Estimates, from a fitted model

# ML-estimated static dielectric constant
Ca2CuWO6 | 20.2
K0.3Rb0.7Cl | 4.97
K4Ba10Cr4B2O17 | 14.0
MgNb2Ni3O9 | 14.6
Ho2Se3 | 15.3
LaCrMoO6 | 19.2
Ca3Y6Mn2O16 | 18.3
Y3AsSe3 | 15.4
Nb2W2O9 (space group P21/c) | 28.0
Co2S3 | 14.5
Rb3Cr3Mo2ClO17 | 8.7
Sr2CuSi2O7 | 7.9
Si2Sb2O | 13.0
SbPtRhO6 | 11.3
Sr5ZrNi2Ge4O17 | 11.7
Sr3SmBiO6 | 25.2
Sr2PrNbO6 | 32.6
Ba2CdCo2O10Sr4 | 14.4
CaAl0.144In0.016Co0.92Si1.92O6 (space group #15) | 8.3
Ca4GdDy3O10 | 18.8
Mn0.95Ce0.05O2 (space group #136) | 26.0
Tb2EuBeO5 | 17.8
SeI | 7.5
CaScVO5 | 16.3
NaI0.98F0.02 | 7.1
LiZr2BiO6 | 48.9
Be2Cl12Cs6Pt | 5.1
Ba2EuTaO6 | 36.1
Nd2FeSnO6 | 17.6
RbSrLaS3 | 10.9
Na2LiLaB2O6 (space group #14) | 11.0
Cs2H4PdBr4O10 | 5.3